Hf-Co-Mn compound Hf3CoMn2 (Pm) by ML-r2SCAN meta-GGA => energy of the lowest-lying plasmon 17.4 eV
Ca-Mg-Cd compound CaMg4Cd2 (P4_2/mnm) by ML-r2SCAN meta-GGA => energy of the lowest-lying plasmon 10.0 eV
Ca3Cr2P3 (Cmcm) by ML-r2SCAN meta-GGA => energy of the lowest-lying plasmon 15.6 eV
La-Ni-Rh compound La6NiRh5 (Immm) by ML-r2SCAN meta-GGA => energy of the lowest-lying plasmon 10.7 eV